Surrogate-model predictions

According to ML-estimated r2SCAN+rVV10, hexagonal Ta<sub>2</sub>AlC(0001)/orthorhombic WTe<sub>2</sub>(001) has a work of separation of 1.7 J/m². According to ML-estimated r2SCAN+rVV10, bcc Cr(100)/rhombohedral Bi<sub>2</sub>Te<sub>3</sub>(0001) (remark: this method failed a lab check: work of separation) has a work of separation of 1.56 J/m². At the ML-estimated r2SCAN+rVV10 level, TiAl3-type NbGa<sub>3</sub>(001)/cubic AlP(100) (remark: this method failed a lab check: work of separation) shows a work of separation of 2.41 J/m². According to ML-estimated r2SCAN+rVV10, cubic BaMoO<sub>3</sub>(100)/cubic GaSb(100) (remark: this method failed a lab check: work of separation) has a work of separation of 0.95 J/m².